# Estimates from a network trained on simulations for real and hypothetical materials (not calculations)

ML-r²SCAN run on gallium arsenide (001)/V3Ir interface finished: interface energy = 1.31 J/m²
ML-r²SCAN run on germanium(001)/ZrNi2Ga interface finished: interface energy = 0.37 J/m²
ML-r²SCAN run on β-Ga2O3(010)/Pt7Cu interface finished: interface energy = 1.98 J/m²
ML-r²SCAN run on indium phosphide (110)/NbCrN interface finished: interface energy = 0.49 J/m²
ML-r²SCAN run on BaSi6 on BeTe(001) finished: interface energy = -0.81 J/m²
ML-r²SCAN run on AlGaN2(0001)/vanadium tetraphosphide interface finished: interface energy = 1.62 J/m²
ML-r²SCAN run on NbCr2 on InAs(001) finished: interface energy = 0.55 J/m²
ML-r²SCAN run on Ga2AsP(001)/HfGe interface finished: interface energy = 0.60 J/m²
ML-r²SCAN run on SiGe(001)/scandium arsenide interface finished: interface energy = 1.14 J/m²
ML-r²SCAN run on InAlAs2(001)/La2Ni3 interface finished: interface energy = -1.68 J/m²
ML-r²SCAN run on germanium(001)/LaPd5 interface finished: interface energy = -0.54 J/m²
ML-r²SCAN run on Ga2AsP(001)/ruthenium diboride interface finished: interface energy = 1.52 J/m²